Estimated by a model fitted to DFT

According to ML-HSE06, a Nb–Nb defect pair (Nb_Si–Nb_Si) in quartz (silica) [P3221] has a binding energy (positive if they attract) (Nb_Si(0) + Nb_Si(0) → Nb_Si–Nb_Si(0)) of 1.1 eV.
According to ML-HSE06, P migration by the interstitial mechanism in BeO [P63mc] (wurtzite, charge -1) has a migration barrier of 1.52 eV.
At the estimated HSE06 level, an Ag–Ta defect pair (Ag_La–Ta_La) in hexagonal lanthanum oxide [P-3m1] shows a binding energy (positive if they attract) (Ag_La(-2) + Ta_La(+2) → Ag_La–Ta_La(0)) of 0.85 eV.
According to ML-estimated HSE06, C on O's site next to Ga on Sn's site in rutile SnO2 [P42/mnm] has a binding energy (positive if they attract) (C_O(+4) + Ga_Sn(-1) → C_O–Ga_Sn(+3)) of 2.92 eV.
At the ML-estimated HSE06 level, interstitial Cr next to interstitial Si in diamond cubic Si [Fd-3m] shows a binding energy (positive if they attract) (Cr_i(+1) + Si_i(-1) → Cr_i–Si_i(0)) of 2.24 eV.
At the ML-estimated HSE06 level, a Cl–Fe defect pair (Cl_O–Fe_i) in monoclinic zirconia [P21/c] (remark: shallow levels aren't counted) shows a transition level above valence band (0/-1) of 4.85 eV.
At the ML-r2SCAN level, Cu migration by the interstitial mechanism in Al2O3 [C2/m] (θ-phase, charge 0) shows a migration barrier of 0.13 eV.
At the ML-estimated HSE06 level, a C–Li defect pair (C_O–Li_Hf) in monoclinic hafnium oxide shows a binding energy (positive if they attract) (between neutral defects) of 8.03 eV.
At the estimated HSE06 level, a F–Ga defect pair (F_O–Ga_Si) in zircon-type ZrSiO4 shows a binding energy (positive if they attract) (Fermi level at mid-gap) of 0.94 eV.
At the ML-estimated r2SCAN level, vacancy-assisted diffusion of substitutional Cr on Ti sites in titanium carbide [Fm-3m] (rock-salt) shows a migration barrier of 5.2 eV.
According to ML-predicted r2SCAN, vacancy-assisted diffusion of substitutional Na on Ga sites in gallium arsenide (q=-5) has a migration barrier of 2.13 eV.
At the ML-HSE06 level, As on C's site next to Mg on Si's site in 4H-SiC [P63mc] shows a binding energy (positive if they attract) (Fermi level at the valence band's top) of 0.41 eV.